Surrogate-model predictions for materials that may not exist (not calculations).

interface of BiAlO3 with CaGeO3, (001) orientation, at the in-plane lattice constant of KTaO3 | an ML model of a dielectric-dependent hybrid + SOC (remark: this method failed a lab check) | VBM of BiAlO3 relative to CaGeO3: 0.76 eV
tetragonal Ra3Sr4CaP8Ir8 in P-4m2, tetragonal | ML-r2SCAN meta-GGA | enthalpy of formation: -0.97 eV per atom
triclinic C8H15N3O3S in P-1, triclinic | ML-r2SCAN meta-GGA (remark: without LO-TO splitting) | highest phonon wavenumber at q = 0 (without LO–TO splitting): 3283 1/cm
amorphous Al47Ba23Nb22Sr8 oxide | ML-r2SCAN+rVV10 (remark: a learned potential made the glass) | mass density (ρ): 4.15 g/cm^3
orthorhombic ZnMg3S4 in Pmn21, orthorhombic, (010) surface plane, from the bulk band edges | ML-HSE06 hybrid DFT | ionization energy: 7.22 eV
amorphous B36N25H24Zr15 at 1.845 g/cm³ | ML-r2SCAN+rVV10 (remark: a learned potential made the glass) | modulus of elasticity: 119 GPa
orthorhombic InV2Ac2CaO5 in Pmmn, orthorhombic | ML-r2SCAN+rVV10 | enthalpy of formation: -2.68 eV per atom
monoclinic Sn2BaF6 in C2/c, monoclinic | ML-r2SCAN+U | enthalpy of formation: -3.04 eV per atom
cubic Mo (molybdenum) in Im-3m, cubic, isolated Co solute atom | ML-r2SCAN meta-GGA | ΔH_sol (elemental solute reference): 0.89 eV
cubic Ni3V12Ge3Sb4As3 in Fm-3, cubic | ML-HSE06 hybrid DFT | estimated bandgap energy: 0.00 eV
orthorhombic CaCl2(010) covered by hexagonal Zr(10-11), coincidence cell 3 | ML-r2SCAN+rVV10 with HSE06 band edges (remark: this method failed a lab check) | n-SBH: 2.08 eV
monoclinic La2SiO5 (lanthanum oxyorthosilicate) in P21/c, monoclinic, (10-1) surface plane, from the bulk band edges | ML-r2SCAN meta-GGA | ionization energy: 6.28 eV